Predictions of a model fitted to DFT for known or invented materials (not first-principles results)

Mg<sub>3</sub>O<sub>10</sub>Zn<sub>7</sub> (I-4m2) was studied in ML-TASK, where its estimated VBM–CBM gap equals 2.83 eV. Within ML-r2SCANh, InLaTe<sub>3</sub> (C2/m) is found to have an estimated VBM–CBM gap of 1.37 eV. Within ML-r2SCAN+rVV10, CuScSrTe<sub>3</sub> (P2<sub>1</sub>/m) is found to have an estimated VBM–CBM gap of 0.41 eV. In<sub>4</sub>LaRu (Pmma) was studied in ML-r2SCAN meta-GGA, where its estimated VBM–CBM gap equals 0.00 eV. Within ML-r2SCAN+rVV10, Pb2ZrS4 (P21/m) is found to have an estimated VBM–CBM gap of 1.43 eV. Within ML-r2SCAN meta-GGA, GeIn<sub>2</sub>Mn<sub>2</sub> (P-3m1) is found to have an estimated VBM–CBM gap of 0.00 eV. Ag<sub>3</sub>S<sub>6</sub>Sr<sub>2</sub>U (C2/m) was studied in ML-r2SCAN meta-GGA, where its estimated VBM–CBM gap equals 1.05 eV. Within ML-r2SCAN meta-GGA, KO<sub>6</sub>ScTi<sub>2</sub> (Pmn2<sub>1</sub>) is found to have an estimated VBM–CBM gap of 2.78 eV.